Estimates, from a fitted model

# ML-estimated tensile modulus [GPa]; ML-estimated bulk modulus [GPa]; ML-estimated volume per atom [Å³]
PdNiCr | 216 180 12.9
Ti3Si0.7Ge0.3C2 | 325 180 12.1
Mn₂Eu₂O₇ (No. 12) | 217 190 11.4
Ta0.1V0.9C | 464 290 9.5
Ti₀.₄₃₂Hf₀.₁₀₈Nb₀.₂₂Mo₀.₂₄C | 480 270 10.8
Ta0.93V0.07C | 513 340 10.9
Al₂BaSm₂O₇ | 239 160 12.2
MgNi₃C₀.₉₄B₀.₀₆ | 154 160 10.9
Gd2TmIn2Cu2 | 90 68 22
MnTa₄C₃ | 352 270 12.2
CeNi₁.₄₆₂Ir₀.₂₅As₂ | 146 110 17.4
NbF2 | 80 100 13.3
Ti₀.₉₆Nb₀.₀₄C | 462 240 10.6
MnSi2 | 291 150 12.2
Ru₃Al₀.₉₅Ga₀.₀₅ | 253 250 13.7
Ti₀.₀₆W₀.₉₄C | 611 390 10.5